Estimated by a model fitted to DFT

zinc-blende BN, Cu_i-F_i complex
functional: ML-predicted HSE06
binding energy (positive if they attract) (between neutral defects): 5.02 eV

α-Al2O3, nearest-neighbor pair of substitutional Sn on the Al sublattice and Hf on the Al site
functional: ML-estimated HSE06
remark: shallow levels aren't counted
location of ε(0/-1) above the valence band edge: 7.08 eV

monoclinic HfO2, first-neighbour pair formed by Si substituting for Hf and a single K interstitial
functional: surrogate HSE06
remark: shallow levels aren't counted
transition level above valence band (+1/0): 4.53 eV

SiC in P63mc, Bi on interstitial sites carrying total charge +1, 4H
functional: estimated r2SCAN
diffusion barrier: 2.04 eV

La2O3, -1 state of Re on interstitial sites, hexagonal
functional: ML-estimated HSE06
long-range migration barrier: 1.42 eV

monoclinic ZrO2, P on O's site next to interstitial Fe
functional: ML-estimated HSE06
binding energy (positive if they attract) (P_O(-1) + Fe_i(-1) → P_O–Fe_i(-2)): 0.38 eV

Ge-I, 1NN complex of F at a site normally held by Ge with B on the Ge sublattice
functional: ML-estimated HSE06
stabilization energy of the pair in B_Ge(-1) + F_Ge(+3) → B_Ge–F_Ge(+2): 0.87 eV

CuAu-I ordered In0.5Ga0.5As, silicon-on-arsenic substitution paired with vanadium at an interstitial site, alloy with ordered site occupancy
functional: ML-estimated HSE06
pairing energy (Fermi energy at mid-gap, isolated defects minus complex): 0.91 eV

diamond cubic Si in Fd-3m, V_Si-Co_i pair
functional: ML-HSE06
binding energy (positive if they attract) (v_Si(-2) + Co_i(+1) → v_Si–Co_i(-1)): 2.04 eV

WS2 in P63/mmc, Sb in interstitial configuration, q = -1, bulk 2H
functional: ML-r2SCAN
diffusion barrier: 1.05 eV

cuprite Cu2O, N on O's site next to Sn on Cu's site
functional: ML-estimated HSE06
complex binding energy for total charge +1: 0.61 eV

wurtzite GaN, Cd on Ga's site next to Te on N's site
functional: ML-estimated HSE06
remark: shallow levels aren't counted
transition level below conduction band (+3/+2): 3.13 eV

Ga2O3 in C2/m, diffusing Mo interstitials [+6], β-phase
functional: ML-estimated r2SCAN
kinetic barrier to long-range diffusion: 1.99 eV

zinc-blende InP in F-43m, S on P's site next to interstitial vanadium (V, which isn't a vacancy)
functional: ML-DFT-HSE06
remark: shallow levels aren't counted
transition level above valence band (+2/+1): 0.86 eV

zinc-blende GaP, complex of a Zr_Ga substitution and a V_P vacancy
functional: ML-predicted HSE06
binding energy of the neutral pair: 2.15 eV

β-Si3N4 in P63/m, La on Si's site next to Sc on Si's site
functional: ML-predicted HSE06
remark: shallow levels aren't counted
(0/-1) level measured from the valence band maximum: 1.05 eV

rutile GeO2, carbon atom occupying a germanium site beside substitutional carbon on the germanium sublattice
functional: ML-predicted HSE06
remark: shallow levels aren't counted
(+2/+1) level measured from the valence band maximum: 0.19 eV

C in Fd-3m, Si_C-Cu_i complex
functional: ML-predicted HSE06
defect-pair binding energy for Si_C(0) + Cu_i(-1) → Si_C–Cu_i(-1): 0.58 eV

AlN in P63mc, interstitial Ti diffusion, wurtzite, charge +1
functional: ML-r2SCAN
migration barrier: 1.84 eV

SiGe in F-43m, interstitial P diffusion, ordered zinc-blende, charge 0
functional: estimated r2SCAN
migration barrier: 0.65 eV

zinc-blende GaAs in F-43m, Ge occupying one Ga site paired with N substituting for As at nearest-neighbour distance
functional: ML-estimated HSE06
binding energy with pair and constituents neutral: 0.06 eV

zinc-blende AlAs in F-43m, F_As-F_i complex
functional: surrogate HSE06
binding energy of the -1 complex: 1.23 eV

zinc-blende ZnSe in F-43m, N_i-O_i complex
functional: surrogate HSE06
equilibrium binding energy at mid-gap: 0.48 eV

InGaZnO4 in P2/m, Sn_Ga substitution beside Mn in place of one Zn atom, an ordered alloy
functional: ML-HSE06
association energy for Mn_Zn(0) + Sn_Ga(+1) → Mn_Zn–Sn_Ga(+1): 0 eV

tetragonal SrTiO3, Al_Sr-F_O pair
functional: surrogate HSE06
binding energy (attraction positive) for Al_Sr(+1) + F_O(+1) → Al_Sr–F_O(+2): 0.01 eV

zinc-blende ZnS, substitutional Cl on the S site directly beside one Na atom in place of a host Zn atom
functional: estimated HSE06
binding energy (positive if they attract) (between neutral defects): 4.24 eV

orthorhombic Si2N2O, vacancy of N next to interstitial H
functional: ML-HSE06
energy released by the reaction v_N(+1) + H_i(+1) → v_N–H_i(+2): 0.3 eV

rhombohedral LaAlO3, interstitial Na beside Sn in place of one La atom
functional: estimated HSE06
remark: shallow levels aren't counted
transition level below conduction band (0/-2): 0 eV

Au in Fm-3m, Au-site As with an adjacent Au vacancy, fcc
functional: ML-estimated r2SCAN
migration barrier: 0.32 eV

rutile SnO2, V_O-Be_i pair
functional: surrogate HSE06
binding energy at E_F = the conduction band's bottom: 0.55 eV

anatase TiO2, 1NN complex of Mg on the Ti sublattice with the P-on-Ti substitution
functional: ML-predicted HSE06
energy released by the reaction Mg_Ti(-2) + P_Ti(+1) → Mg_Ti–P_Ti(-1): 0.45 eV

α-quartz SiO2 in P3221, carbon at a silicon site next to a Lu_Si substitution
functional: ML-predicted HSE06
energy gain upon C_Si(+1) + Lu_Si(0) → C_Si–Lu_Si(+1): 1.65 eV